Note: every value here is a machine-learned estimate of the named method's result; none was calculated or measured. Some random noise has been added.

The estimated DFT (r2SCAN) value of the relaxed work of adhesion for Sb(0001)/Mo-terminated Mo3Si(001) with 1.00 ML of hydrogen between film and substrate (remark: not checked against measurements) is 1.18 J/m².
We report the estimated DFT (r2SCAN) interfacial work of separation for Pt(111) bonded to WO3(010) with 10.8 atoms/nm² of carbon in between (remark: not checked against measurements) as about 0.63 J/m².
For the relaxed work of adhesion for the interface between CuZn(110) and MgO(110) containing fluorine impurities at 8.0e14 cm⁻² (remark: this method failed a lab check: a work of adhesion's change between two substrates), the estimated r2SCAN+rVV10 value is 2.91 J/m².
We consider the Na(110)/OsB2(110) interface with 4.5 atoms of oxygen per square nanometre (remark: this method has passed no lab check, and failed one on pairs that react), for which the estimated r2SCAN+rVV10 interfacial work of separation (both surfaces relaxed, impurity retained by the one that binds it more strongly) is 2.29 J/m².
In estimated DFT (r2SCAN), the impurity-modified work of separation associated with an interface holding oxygen at 0.12 monolayer coverage between TiN(001) and Mo-terminated Mo2B(001) (remark: not checked against measurements) is 1.5 J/m².
